ML estimates for possibly hypothetical materials (not first-principles results):

Task: estimate the ML-DD-RSH-CAM result for Rb2ReCl4F2 [P2_1].
Answer: predicted bandgap energy 5.48 eV

Q: What does ML-HSE06 with spin-orbit coupling where it matters, over all directions give for ScGa36PW2N40 [P3m1]?
A: The conduction-band effective mass is 0.31 m₀.